This document contains no calculations or measurements, only machine-learned estimates of what each named method would give. Some random noise has been added.

[estimated HSE06] The pairing energy (isolated neutral defects minus neutral pair, positive if bound) for the nearest-neighbour configuration of Ru substituting for Ge and Re on the Ge sublattice in SiGe, ordered as zinc blende (the real alloy is random) is 0.1 eV.
Going by estimated HSE06, the total association energy (energy released when the vacancy and all dopants come together, all species neutral) for a monovacancy with two C and two Se substituted in its first shell in Ge should be 5.2 eV.
If you need the overall cluster binding energy (all species neutral, positive when more stable than the fully separated parts) for a cluster of two C and two Bi substituted next to a vacancy in Ge (Fd-3m), estimated HSE06 gives 3.61 eV.
According to estimated r2SCAN, the relaxed work of separation for the Rh(111)/HfO2(001) (tetragonal zirconia structure) boundary decorated with 9.2e14 atoms/cm² of Cl (remark: not checked against measurements) equals 0.0 J/m2.
